{"compound": "Bf-titanium monoboride", "system": "(001) slab", "method": "ML-r2SCAN+rVV10", "work function [eV]": 3.59}
{"compound": "Ge3Mn4Ni", "space_group": "P-31m, no. 162", "method": "ML-r²SCAN", "formation enthalpy [eV/atom]": -0.20}